Machine-learning estimates, not calculations

Formula, System, Method, Remark, Transition level above valence band (0/-1) [eV]
4H-SiC, substitutional Mg on the Si site in the first coordination shell of one Sn atom in place of a host Si atom, surrogate HSE06, shallow levels aren't counted, 0.71